Compound & Symmetry & Case & Functional & Remark & Result \\
\hline
CCa$_{6}$OSi$_{2}$ & Fm-3m, No. 225 & - & ML-DFT-r2SCAN & - & Pugh ratio (K/G) 1.4 \\
InPd$_{2}$Si$_{2}$ & Cmcm, No. 63 & - & ML-DFT-r2SCAN & - & DOS at the Fermi level 0.26 per eV per atom \\
NiZn2F6 & P21/c & - & ML-DFT-r2SCAN & - & vibrational free energy F$_{vib}$ at T = 298 K 15 meV/atom \\
CoNbO$_{4}$ & C2/m, No. 12 & for T = 300 K & ML-r²SCAN+U & - & Wigner coherence term as a percentage of total κ$_{L}$ 1 \\
Cu(001)/KMgF$_{3}$(110) (cubic perovskite type) & - & - & ML-r²SCAN+rVV10 & this method failed a lab check & wetting angle 136 deg \\
HfP$_{2}$Pt & P2/m, No. 10 & - & ML-DFT-r2SCAN & - & ε$_{2}$^inter(3 eV) 13 \\
Ba$_{2}$Ni$_{2}$Rh & P-3m1, No. 164 & - & ML-DFT-r2SCAN & - & Pugh ratio (K/G) 2.7 \\
BaMoO$_{4}$ & P-1, No. 2 & - & ML-DFT-r2SCAN & - & electron effective mass along c 7 m_0 \\
Ti4Nb3C2N5 & R-3m & - & ML-DFT-r2SCAN & - & magnetic moment 0.00 μ_B/atom \\
orthorhombic CuMgO₂ & Cmme & - & ML-r²SCAN and HSE06 & - & optical reflectivity at photon energies below E$_{g}$ 0.13 \\
La3AlF8 & P1 & - & ML-r²SCAN+U & - & electron DOS effective mass 12 m_0 \\
Pd3Pt2 & P4/mbm & - & ML-DFT-r2SCAN & - & solar energy absorption of an opaque layer 22 % \\
AsCuN$_{20}$Nb$_{18}$Sr & C2/m, No. 12 & - & ML-DFT-r2SCAN & - & second-order elastic constant C$_{12}$ 153 GPa \\
C$_{2}$H$_{5}$N$_{5}$ & P3$_{1}$, No. 144 & - & ML-r²SCAN+rVV10 & - & second-order elastic constant C$_{44}$ 9 GPa \\
InPd$_{5}$ & Cmmm, No. 65 & - & ML-DFT-r2SCAN & - & optical absorption per unit volume of a small spherical particle in water between 700 and 1350 nm 4.0 μm²/μm³ \\
Cs$_{3}$F$_{9}$Hg$_{2}$Sr & P6$_{3}$, No. 173 & - & ML-r²SCAN+SOC & - & spin-splitting energy ΔE (VB) 0.6 meV \\
GePtV$_{3}$ & Cmcm, No. 63 & - & ML-DFT-r2SCAN & - & lowest Drude plasma frequency 1.8 eV \\
CaGa$_{2}$Se$_{4}$ & Fddd, No. 70 & for T = 300 K & ML-DFT-r2SCAN & - & frequency ω at which the normalized cumulative κ$_{L}$ reaches 50% 35 1/cm \\
AgP$_{2}$YZn & P3m1, No. 156 & - & ML-r²SCAN shifted to the HSE06 gap & - & optical birefringence (λ → ∞) 0.06 \\
Ag$_{2}$La$_{6}$TaTi$_{2}$Tl & Cmcm, No. 63 & - & ML-DFT-r2SCAN & - & ω$_{p}$,max 2.1 eV \\
Ga$_{11}$NO$_{15}$ & P1, No. 1 & Ga$_{\mathrm{N}}$ & ML-r²SCAN with HSE06 band edges & further charges may be stable & (+1/0) level's depth below the conduction band minimum 0.3 eV \\
C$_{13}$H$_{11}$BrCl$_{2}$O$_{3}$S & P2$_{1}$, No. 4 & - & ML-DFT-r2SCAN & - & band gap E$_{g}$ neglecting spin-orbit coupling (r2SCAN) 3.8 eV \\
Au$_{3}$B$_{24}$PtSc$_{8}$ & R3m, No. 160 & - & ML-DFT-r2SCAN & - & cohesion energy 6.2 eV atom⁻¹ \\
Al$_{2}$CaGaSr & Imm2, No. 44 & - & ML-DFT-r2SCAN & - & perceptual lightness L* 78 \\